Output of a DFT surrogate.

Fr$_{2}$Li$_{2}$SiO$_{4}$ (space group P$\bar{1}$), lithium antisite on the francium site by ML-r2SCAN with HSE06 band edges (remark: further charges may be stable) -> transition level above valence band (+1/0) 0.9 eV
Cu$_{3}$Au(111) bonded to In$_{2}$O$_{3}$(01$\bar{1}$2) (corundum structure) by ML-r2SCAN+rVV10 (remark: this method failed a lab check) -> work of separation 1.6 J/m²
Zn$_{x}$Cd$_{1-x}$Se (x = 0.25)/Al$_{x}$Ga$_{1-x}$Sb (x = 0.125) heterostructure (substrate: InAs(001)) by ML-HSE06 with spin–orbit coupling (remark: this method failed a lab check) -> electron barrier from the first layer into the second 0.7 eV
ErPdAs(10$\bar{1}$2) surface (space group P6$_{3}$/mmc) by ML-RPBE -> adsorption energy of H by RPBE -0.6 eV
body-centered cubic Ta, dilute Fe dopant by ML-r2SCAN -> heat of solution from its element 0.4 eV
non-crystalline Hf$_{24.8}$Ti$_{5.1}$Sc$_{4.1}$O$_{66}$ by ML-r2SCAN (remark: a learned potential made the glass) -> static dielectric constant 21
NbAlNi$_{34}$Pd$_{35}$(0 0 1) surface (space group Cmm2) by ML-RPBE -> adsorption energy of H by RPBE -0.3 eV
Pb$_{3}$Al (space group Fm$\bar{3}$m) by ML-r2SCAN, quasi-harmonic to first order -> mean linear thermal expansion at 300 K by r2SCAN 27 10⁻⁶/K
Mg$_{x}$Zn$_{1-x}$O (x = 0.1875)/AlN heterostructure (substrate: GaN(0001)) by ML-HSE06 with spin–orbit coupling (remark: this method failed a lab check) -> hole barrier from the first layer into the second 0.5 eV
Sc$_{5}$Pb$_{2}$W$_{8}$(1 2 3) surface (space group Immm) by ML-RPBE -> adsorption energy of N by RPBE -2.4 eV
non-crystalline zirconium-carbon-hydrogen (34 at.% Zr, 47 at.% C and 19 at.% H, 2.448 g/cc) by ML-r2SCAN+rVV10 (remark: a learned potential made the glass) -> formation energy -0.3 eV/atom
1L PdSe$_{2}$ on an Al(110) electrode by ML-r2SCAN+rVV10 -> unrelaxed work of separation 2.0 J/m²
Sc$_{2}$Cu$_{17}$ (space group R$\bar{3}$m) by ML-r2SCAN -> predicted band gap 0.0 eV
La$_{3}$Zn$_{12}$Ag$_{3}$Au$_{2}$ (space group R$\bar{3}$m) by ML-r2SCAN+rVV10 -> shear modulus 33 GPa
Gd$_{2}$Mn$_{2}$Tl$_{2}$Re$_{2}$O$_{15}$ (space group P1) by ML-r2SCAN -> formation energy -2.1 eV per atom
K$_{3}$BiO$_{4}$(0 1 0) surface (space group Imm2), from the bulk band edges by ML-r2SCAN+U -> ionization energy 4.1 eV